Machine-learning estimates, not calculations

ML-predicted r2SCAN+rVV10 predicts that Cmc2₁ Si₂N₂O(110) covered by Pbcn V₂C(110) (remark: this method failed a lab check: work of separation) has a work of separation of 3.28 J/m². ML-predicted r2SCAN+rVV10 gives Fd3̄m Ge(100) covered by Pm3̄m UO₃(100) a work of separation of 1.29 J/m².